Gd3Al3Te4N2O2 in P1, #1, (10-1) surface plane, from the bulk band edges
functional: ML-r²SCAN
valence band maximum below the vacuum level: 5.0 eV

CdZn3Si4As8 in P-4, #81, (116) surface plane, from the bulk band edges
functional: ML-r²SCAN
valence band maximum below the vacuum level: 5.2 eV

Ga2Sn2O7 in I4/m, #87, (321) surface plane, from the bulk band edges
functional: ML-r²SCAN
valence band maximum below the vacuum level: 7.8 eV

delta-Gd2Si2O7 in Pnma, #62, (100) surface plane, from the bulk band edges
functional: ML-r²SCAN
valence band maximum below the vacuum level: 7.7 eV

Cs2AgI3 in Pnma, #62, (101) surface plane, from the bulk band edges
functional: ML-r2SCAN+rVV10
valence band maximum below the vacuum level: 5.2 eV

Mg2ZnBN3 in P63/mmc, #194, (10-12) surface plane, from the bulk band edges
functional: ML-r²SCAN
valence band maximum below the vacuum level: 4.3 eV

Si3B4 in Pm, #6, (102) surface plane, from the bulk band edges
functional: ML-HSE
valence band maximum below the vacuum level: 5.1 eV

HoInO3 in Pnma, #62, (121) surface plane, from the bulk band edges
functional: ML-r²SCAN
remark: 4f levels left out
valence band maximum below the vacuum level: 6.8 eV